Approximate values: calculated results with some random noise added.

Here the metastable (2+/+) defect level below the bottom of the conduction band for N on O's site next to interstitial H in beta-Ga2O3 (C2/m) is given by approximate HSE06 as about 2.96 eV.
The approximate r²SCAN+rVV10 with HSE06 band edges prediction for the conduction band offset (Nb2Se9 relative to Cs2S) of Nb2Se9 (001) on a Cs2S (001) substrate is -2.5 eV.
We consider Zn_i diffusion in boron monoarsenide (F-43m, zinc-blende, charge state 0) (remark: In r2SCAN a form with the displaced host atom further from the guest, or the host further rearranged, lies up to 0.3 eV below the lowest compact form), for which the approximate r2SCAN three-dimensional migration energy is about 0.75 eV.
Evaluating the segregation energy per point defect for a Σ13(510) grain boundary in Cu with C at interstitial site 1, O at the roomy substitutional site and a vacancy at the tight site with approximate HSE06 (Ansatz, on a learned potential's structure, coarse mesh) gives -1.05 eV.
Going by approximate r2SCAN, the (2+/+) defect level above the top of the valence band for Al on Hf's site next to Ta on Hf's site in HfO2 (Pca21) should be 0.63 eV.
The short answer is that the approximate r²SCAN+rVV10 with HSE06 band edges conduction band offset (Sc2Si2O7 relative to C) for Sc2Si2O7 (110) on a cubic C (111) substrate is -2.14 eV.
Evaluating the upper limit on E_mig for 3D diffusion for As_i diffusion in disilicon dinitride oxide (Cmc21, orthorhombic, charge state -1) with approximate r2SCAN gives 3.35 eV.
The approximate r2SCAN segregation energy at the most favorable site for the Mo impurity in Ir at T = 600 K is about -0.5 eV.
The (0/2−) defect level below the bottom of the conduction band obtained with approximate HSE06 for Be on In's site next to Mg on In's site in zinc-blende InP (F-43m) is about 0.80 eV.
System: the complex formed by a magnesium-site vacancy and a scandium dopant on a magnesium site in magnesium monoxide; functional: approximate HSE06; (0/−) defect level above the top of the valence band: about 0.73 eV.
The value we adopt for the approximate HSE06 binding energy of the complex (positive if bound) for Fermi level at the conduction band minimum of the complex formed by a silicon dopant on an indium site and a carbon dopant on an oxygen site in bixbyite indium sesquioxide (remark: C_O–Si_In(+3) has rearranged away from the named sites) is about 1.9 eV.
Property: W_sep; system: TeO2 (101)/CaSb2O6 (11-20); approximate r²SCAN+rVV10 value: 1.56 J/m2.
If approximate HSE06 is used for the complex formed by a magnesium dopant on a gallium site and a cadmium dopant on a gallium site in gallium mononitride, the resulting binding energy of the complex (positive if bound) for Fermi level at the valence band maximum is about 0.30 eV.
System: a carbon dopant on a nitrogen site in aluminium nitride (remark: C_N(+5) may not be converged; C_N(+4) may not be converged); functional: approximate HSE06; (5+/4+) defect level above the top of the valence band: 0.3 eV.
